Estimated by a model fitted to DFT

1. Sc2O3 [Ia-3], interstitial W diffusion, bixbyite, charge +1: ML-estimated HSE06 hopping barrier for long-range diffusion 2.27 eV
2. SiC [P63mc], Hf migration by the vacancy mechanism, 4H, on Si's site, paired with a vacancy of Si, charge -2: estimated HSE06 migration enthalpy 3.72 eV